The numbers that follow are not calculations or measurements: all are machine-learned estimates of what the specified method would give. Some random noise has been added.

At the ML-predicted hybrid DFT (HSE06) level, the E_bind for neutral defects (positive = bound) for Y on Al's site next to interstitial Pt in rhombohedral LaAlO3 (R-3c) is 1.2 eV.
The table lists the ML-predicted hybrid DFT (HSE06) binding energy (positive if they attract) (between neutral defects) for substitutional B on the Hf site paired with substitutional Co on the Zr site in HfZrO₄ (Pc, #7, chemically ordered alloy) as about 0.56 eV.
ML-predicted hybrid DFT (HSE06) predicts the E_bind (neutral pair from neutral constituents, isolated defects minus complex) for the hydrogen-sulfur pair (H_N–S_N) in BN (F-43m) to be 3.88 eV.
The pair binding energy (neutral defects, positive = bound) obtained with ML-predicted hybrid DFT (HSE06) for a Ru-for-Ga substitution neighboring a Cu-for-Ga substitution in zinc-blende gallium arsenide is 0.3 eV.
For a system consisting of a Sb–As defect pair (Sb$_{\mathrm{O}}$–As$_{\mathrm{Y}}$) in C-type Y$_{2}$O$_{3}$, the ML-predicted hybrid DFT (HSE06) binding energy for neutral defects (positive means attraction) is 5.2 eV.
Evaluating the pair binding energy (> 0 is attractive) for neutral pair from neutral constituents for a pair made of arsenic substituting for sulfur and gold substituting for zinc in zinc blende ZnS (No. 216) with ML-predicted hybrid DFT (HSE06) gives 1.1 eV.
For the complex binding energy (sum of the two neutral formation energies minus that of the neutral pair) for monolayer MoSe$_2$ containing a single Mo vacancy and an added Li atom on top of the layer as nearest neighbours, the ML-predicted hybrid DFT (HSE06) value is 3.4 eV.
Modelling Ru on Cu's site next to interstitial Li in Cu2O (Pn-3m) with ML-predicted hybrid DFT (HSE06), one finds that the binding energy (positive if they attract) (between neutral defects) is 0.6 eV.
Q: What is the ML-predicted hybrid DFT (HSE06) pairing energy (isolated defects minus complex) for neutral defects for the Mg-Cl pair (Mg_{Ga}–Cl_{Sb}) in GaSb-I? A: about 2.2 eV.
For the complex formed by a Zr-site vacancy and Si-site Pd in zircon (ZrSiO4), the ML-predicted hybrid DFT (HSE06) binding energy of the complex (isolated defects minus complex) for neutral pair from neutral constituents is 2.5 eV.
For C on O's site next to interstitial O in anatase TiO2 (I41/amd), the pairing energy (positive = bound) for neutral pair from neutral constituents expected from ML-predicted hybrid DFT (HSE06) is about 3.2 eV.
System: F on O's site next to In on Sn's site in alpha-SnO (P4/nmm); functional: ML-predicted hybrid DFT (HSE06); binding energy (neutral pair from neutral constituents, positive if bound): 0.8 eV.
